Approximate values from a learned model for known or invented materials.

calcium boride Ca₃B in #62; ML-DFT (r2SCAN); K_0: 22.2 GPa
Ga₂La₃N₁₂Si₂Ta₁₅ in #12; ML-DFT (r2SCAN); K_0: 220 GPa
neodymium strontium ruthenium oxide Nd₂SrRuO₆ in #14; ML-DFT (r2SCAN); K_0: 133 GPa
AgNaO₂Xe in #141; ML-DFT (r2SCAN); K_0: 39.0 GPa
Na₃SbSe₃ in #198; ML-r2SCAN+rVV10; K_0: 23.3 GPa
sodium tungsten sulfide Na₄W₅S₂₀ in #1; ML-DFT (r2SCAN); K_0: 21.7 GPa
ScPt2Ga in Cmcm; ML-DFT (r2SCAN); K_0: 162 GPa
thallium copper aluminum sulfide TlCu₄Al₇S₁₆ in #10; ML-DFT (r2SCAN); K_0: 80 GPa
calcium lanthanum sulfide CaLa₄S₅ in #87; ML-r2SCAN+rVV10; K_0: 83 GPa
cesium strontium thorium selenide Cs₂SrThSe₄ in #10; ML-r2SCAN+rVV10; K_0: 34.1 GPa
Y14Ga37Sn3Pt6 in C2/m; ML-DFT (r2SCAN); K_0: 90 GPa
strontium lanthanum platinum boride SrLaPt₈B₂ in #191; ML-DFT (r2SCAN); K_0: 180 GPa
Fe-Au-Sn compound FeAu₂₄Sn₇ in #44; ML-DFT (r2SCAN); K_0: 116 GPa
Mg-Sc-Al-Ag compound Mg₉Sc₄Al₃Ag₂ in #221; ML-DFT (r2SCAN); K_0: 59 GPa
BiSbSe₂Y₄ in #1; ML-r2SCAN+rVV10; K_0: 70 GPa
Ba2CrPaS6 in P21/c; ML-DFT (r2SCAN); K_0: 66 GPa